# A fitted model's guesses for real and hypothetical materials

When the Ba8AlZnIn4Ga4 (20-3) surface (Pm, monoclinic) is calculated with ML-DFT-r2SCAN, the surface formation energy is 0.53 J/m².

When InLaO3 (R-3c) is calculated with ML-DFT-r2SCAN, the average linear thermal expansivity at T = 300 K is 8.3 10⁻⁶/K.